Learned estimates of DFT results

Within ML-DFT (r2SCAN), Cs2AgHoF6 (Fm-3m) is found to have a hole effective mass mp* of 3.7 m_0.
calcium zinc sulfide (CaZn4S5) (P2_13, no. 198) was studied in ML-r2SCAN+rVV10, where its hole effective mass mp* equals 1.65 m_0.
Within ML-r2SCAN+rVV10, Br2ClSc (C2/m, no. 12) is found to have a hole effective mass mp* of 1.54 m_0.
C10F10N6O (P1) was studied in ML-r2SCAN+rVV10, where its hole effective mass mp* equals 10.1 m_0.
Co3N3O20Ti2Zn4 (Pnna, no. 52) was studied in ML-r2SCAN+rVV10, where its hole effective mass mp* equals 8.8 m_0.
CaO13P3Ti3 (P-4m2, no. 115) was studied in ML-r2SCAN+U, where its hole effective mass mp* equals 15.0 m_0.
Ba3GeIrO9Si (P4bm, no. 100) was studied in ML-DFT (r2SCAN), where its hole effective mass mp* equals 6.1 m_0.
ReTcTe4 (P-1) was studied in ML-HSE06 with spin-orbit coupling where it matters, averaged at 300 K, over all directions, where its average effective mass of holes with the HSE06 hybrid functional equals 0.79 m_0.